These calculated values have been blurred a little, so none is exact

[approximate DFT-r2SCAN] α-quartz GeO2, interstitial Ru (Ru_i) diffusion, q = +2, unpaired electrons: 2 (remark: If the spin changes on the way, to 4 unpaired electrons, the barrier in r2SCAN could be as low as 0.44 eV; If the spin changes on the way, to 4 unpaired electrons, the barrier in HSE06 could be as low as 0.42 eV): migration barrier along [0 0 1] = 0.39 eV
[approximate DFT-r2SCAN] ZnO [P63mc], Si migration by the vacancy mechanism, wurtzite, on Zn's site, paired with a vacancy of Zn, charge 0: migration energy barrier Em parallel to the (0 0 1) plane = 2.19 eV
[approximate DFT-r2SCAN] fluorite-type CaF2, diffusion of the Be_Ca-V_Ca complex, q = -2: energy barrier for three-dimensional migration = 1.56 eV
[approximate DFT-HSE06] zinc-blende AsGa, interstitial Al (Al_i) diffusion, q = +1: energy barrier for three-dimensional migration = 1.47 eV
[approximate DFT-r2SCAN] rhombohedral AlLaO3, interstitial In (In_i) diffusion, q = +1 (remark: r2SCAN's barrier changed by -0.31 eV from the smaller supercell to the larger, so it may not be converged in the cell's size): migration energy barrier Em parallel to the (0 0 1) plane = 1.18 eV
[approximate DFT-r2SCAN] ordered zinc-blende In0.5Ga0.5As, interstitial Si (Si_i) diffusion, q = +2: migration energy barrier Em parallel to the (0 0 1) plane = 0.47 eV
[approximate DFT-HSE06] BeO [P63mc], Li migration by the interstitial mechanism, wurtzite, charge +1: migration energy barrier Em parallel to the (0 0 1) plane = 1.26 eV
[approximate DFT-HSE06] SiC [P63mc], Te migration by the vacancy mechanism, 4H, on Si's site, paired with a vacancy of Si, charge -2: migration energy barrier Em parallel to the (0 0 1) plane = 4.74 eV
[approximate DFT-r2SCAN] rock-salt MgO, interstitial As (As_i) diffusion, q = -1: energy barrier for three-dimensional migration = 0.55 eV
[approximate DFT-r2SCAN] Al [Fm-3m], B migration by the interstitial mechanism, fcc: energy barrier for three-dimensional migration = 1.04 eV
[approximate DFT-HSE06] ordered zinc-blende Si0.5Ge0.5, interstitial Hf (Hf_i) diffusion, q = +1, unpaired electrons: 3 (remark: If the spin changes on the way, to 1 unpaired electrons, the barrier in r2SCAN could be as low as 1.88 eV; If the spin changes on the way, to 1 unpaired electrons, the barrier in HSE06 could be as low as 1.95 eV): energy barrier for three-dimensional migration = 1.82 eV
[approximate DFT-r2SCAN] zinc-blende InP, interstitial Mo (Mo_i) diffusion, q = +1, unpaired electrons: 5 (remark: The test that the top is a first-order saddle didn't settle): energy barrier for three-dimensional migration = 1.35 eV
[approximate DFT-HSE06] LiTaO3 [R3c], Zr migration by the interstitial mechanism, rhombohedral, charge +4 (remark: The r2SCAN search in the smaller supercell gave a path whose top lies 0.2 eV above this path's highest saddle in that same cell; In r2SCAN the search met a form with two or more host atoms on other elements' sites, 1.7 eV under the path's top): energy barrier for three-dimensional migration = 4.24 eV